Properties predicted by machine learning for real and hypothetical materials.

ML-DFT (r2SCAN) predicts that tetragonal TiV₂Al (I4/mmm) has a plasma frequency ω_p of 2.46 eV.
ML-r²SCAN with HSE06's shift predicts that a-Al₁₇.₂Ba₁₁.₆Hf₁₁.₂O₅₉.₉ (remark: a learned potential made the glass; this method failed a lab check) has an estimated optical gap E_opt from Tauc extrapolation of 5.53 eV.
ML-DFT (r2SCAN) gives the (010) surface of Al3Ta16O23 (Cmmm) an E_ads(O) from r2SCAN of -1.02 eV.
ML-r²SCAN+rVV10 gives single-layer PtTe₂ supported on Zn(101̄0) an unrelaxed separation energy per unit area of 0.53 J/m^2.
ML-r²SCAN+rVV10 predicts that C2/m TiO(001) on top of Fm3̄m Au(111) (remark: this method failed a lab check) has a work per unit area to separate the interface into two free surfaces of 2.62 J/m^2.
ML-hybrid DFT (HSE06) predicts that V3TiO4(SiO4)4 (P2) has an estimated energy band gap of 2.05 eV.
ML-DFT (r2SCAN) gives an amorphous SiO₂/HfO₂ gate stack with 75% B–25% Ge oxide dipole layer (remark: a learned potential made the glass; this method failed a lab check; the HfO2 is largely crystalline) a Vth change of -0.150 V.
ML-r²SCAN+rVV10 predicts that monoclinic Y₂LaIn₃ (312̄) (Cm) has a surface energy of 1.07 J/m^2.
ML-r²SCAN with HSE06 band edges predicts that a Ho_Sr center in tetragonal Sr₂CaBN₃ (P4/mmm) (in the growth regime where the defect forms most readily) (remark: further charges may be stable) has a formation energy ΔE_f with the Fermi level at the center of the bandgap of 0.23 eV.
ML-r²SCAN+D3 gives amorphous germanium-silicon-selenium (46 at.% Ge, 23 at.% Si and 31 at.% Se) (remark: a learned potential made the glass) a formation energy per atom (ΔE_f) of -0.09 eV per atom.
ML-DFT (PBEsol) predicts that tetragonal Pd₂ZnSi₃Sb₂P₆ (001) (I4̄2m) has a surface energy of 0.75 J/m^2.
ML-r²SCAN+rVV10 with HSE06 band edges predicts that CoAl(110) on a Si-terminated La₂SiO₅(010) substrate has an electron Schottky barrier of 2.18 eV.